Crystal & Symmetry & Functional & Remark & Result \\
\hline
In0.875Al0.125P/Cd0.0625Mg0.9375Se on Ge(110) & - & ML-HSE06 + SOC & this method failed a lab check & ΔE$_v$ (In$_{0.875}$Al$_{0.125}$P relative to Cd$_{0.0625}$Mg$_{0.9375}$Se) 1.3 eV \\
TlCsGe$_2$Cl$_8$ & C2/m, No. 12 & ML-r2SCAN+U+rVV10 & - & predicted E$_g$ 3.8 eV \\
glassy Ni–Cu (76 at.% Ni and 24 at.% Cu) & - & ML-r2SCAN meta-GGA & a learned potential made the glass & dens. 9.0 g/cm^3 \\
CoAgFr$_2$F$_6$ & Immm, No. 71 & ML-r2SCAN+U & - & predicted E$_g$ 1.3 eV \\
Pt(001) on NaCl(001) (rock salt structure) & - & ML-r2SCAN+rVV10 & this method failed a lab check & work of separation (WoS) 0.6 J/m² \\
LiRb2BrF2 & P21/c & ML-r2SCAN+rVV10 & - & electron effective mass m* 0.5 m₀ \\
Sr3ZnO4 & Cm & ML-r2SCAN meta-GGA & - & optical dielectric constant 3.5 \\
Pd$_5$Zn$_{11}$TaLa$_2$Sr$_2$ & P4/mmm, No. 123 & ML-r2SCAN meta-GGA & - & formation enthalpy -0.4 eV/atom \\
β-AlGaO$_3$–β-Al$_{1.5}$In$_{0.5}$O$_3$ heterointerface grown on β-Al$_{0.75}$In$_{0.25}$GaO$_3$(001) & - & an ML model of a dielectric-dependent hybrid + SOC & this method failed a lab check & ΔE$_c$ (β-Al$_{1.5}$In$_{0.5}$O$_3$ relative to β-AlGaO$_3$) -0.1 eV \\
interface between PdH and GaSb(110) & - & ML-r2SCAN meta-GGA & - & interfacial energy γ -0.4 J/m² \\
Co7Ni2 & P-31m & ML-r2SCAN, quasi-harmonic to first order & - & r²SCAN orientation-averaged coefficient of linear thermal expansion at 300 K 11 ppm/°C \\
Pd$_9$LaBa$_2$ & R$\bar{3}$m, No. 166 & ML-r2SCAN meta-GGA & - & plasma frequency ω$_p$ 2.4 eV \\